Values estimated by a neural network for materials that may not exist (not first-principles results):

Sr3Ag2Br8 in C2/m, #12 by ML-r2SCAN+rVV10 -> hole mass 5.3 m_e
MgLiSiS in R-3m, #166, (0001) slab by ML-r2SCAN -> surface energy 0.33 J/m2
CuSbTe3 in P-62m, (10-10) surface by ML-r2SCAN+rVV10 -> work function 4.78 eV
TaSn4N7 in C2/m, #12 by ML-HSE06 -> electronic permittivity 7.53
Ir (001)/Hf-terminated HfB2 (0001) (aluminium diboride type) stack by ML-r2SCAN+rVV10 (remark: this method failed a lab check) -> work of separation 6.57 J/m²
Ga2SiTe in I-42d, #122, (110) slab by an ML model of the study of adsorption in HSE06 (starting from r2SCAN's structures) -> adsorption energy of NH3 by HSE06 -0.91 eV
Rb4KPu3O12 in P4 by ML-r2SCAN -> static permittivity 14.6
Ni6Eu3Si2 in Im-3m, #229 by ML-r2SCAN, quasi-harmonic to first order -> mean linear thermal expansion at 300 K by r2SCAN 13.3 10⁻⁶/K